Rough figures, taken from calculations and perturbed at random

Q: What does approximate HSE06 give for W in interstitial configuration, q = +2 in HfO2 (P21/c) (monoclinic) (remark: The program warned of excitonic_instability at the lowest form or on the highest hop, so an electronic state may not be the lowest; At the highest saddle the closed shell isn't the lowest electronic state; If the spin changes on the way, to 2 unpaired electrons, the barrier in r2SCAN could be as low as 2.65 eV; If the spin changes on the way, to 2 unpaired electrons, the barrier in HSE06 could be as low as 2.78 eV)?
A: The kinetic barrier to long-range diffusion (along [1 0 1]) is 3.66 eV.

Task: estimate the approximate r2SCAN result for Si on interstitial sites carrying total charge +2 in GeO2 (P42/mnm) (rutile) (remark: At the lowest form or the saddle a carrier is only weakly bound, and spreads over much of the supercell).
Answer: migration barrier (along [0 0 1]) 2.02 eV

Task: estimate the approximate HSE06 result for mobile interstitial K in charge state +1 in bulk 2H-MoS2 (remark: r2SCAN's barrier changed by -0.35 eV from the smaller supercell to the larger, so it may not be converged in the cell's size).
Answer: diffusion barrier (within the (0 0 1) plane) 1.05 eV

Q: What does approximate r2SCAN give for Zn migration by the vacancy mechanism in NiSi (Pnma) (orthorhombic, on Ni's site, paired with a vacancy of Ni)?
A: The migration enthalpy (along [0 1 0]) is 2.61 eV.

Q: What does approximate r2SCAN give for the +2 state of Be_i in WS2 (P63/mmc) (bulk 2H)?
A: The migration energy (within the (0 0 1) plane) is 1.22 eV.

Task: estimate the approximate HSE06 result for Be atom at an interstitial site in the +2 charge state in monoclinic ZrO2.
Answer: migration enthalpy (along [0 0 1]) 0.53 eV

Task: estimate the approximate r2SCAN result for interstitially diffusing W carrying total charge 0 in BAs (zinc-blende) (remark: In r2SCAN the search met a form with two or more host atoms on other elements' sites, 2.8 eV under the path's top).
Answer: migration energy (in all three dimensions) 3.46 eV